Estimates, from a fitted model

For each compound: ML-estimated modulus of compression [GPa]; ML-estimated volume per atom [Å³ per atom]; ML-estimated heat conductivity [W/(m K)]; ML-estimated melting temperature [K]; ML-estimated highest phonon frequency [cm⁻¹]
Re2CeK2Te2O14 = 40.3 15.78 1.25 1045 980
ErGaNiO4 = 168 11.25 3.89 1995 730
cadmium bismuth oxide Cd2Bi2O7 = 141 13.55 2.59 1319 650
manganese phosphide Mn3P2 (P42/nmc) = 102 13.13 5.2 1402 410
intermetallic GdCo12 = 162 12.62 25.9 1644 330
Pt(AsO3)2 = 171 10.54 12.5 1238 750
magnesium iron oxide Mg0.56Fe0.44O = 159 9.72 8.2 2070 520
B3As2O2 = 33.4 15.23 12.8 966 1500
cobalt nitride CoN2 = 230 8.20 40.2 1254 1100
cesium aluminum iron selenide Cs0.747Al0.083Fe1.72Se2 = 21.9 26.0 1.17 1138 350
manganese telluride MnTe12 = 23.6 32.3 1.07 701 180
CsAs2Se4 = 15.1 30.6 0.69 665 290
potassium calcium hydride KCaH3 = 26.1 17.32 5.5 1029 1100
GdCoAg0.1484O2.8196 = 168 11.48 3.80 1777 640
As2CS = 13.1 22.0 5.6 531 1100
Ba0.92Eu0.08ZrO3 = 152 14.82 4.67 2684 630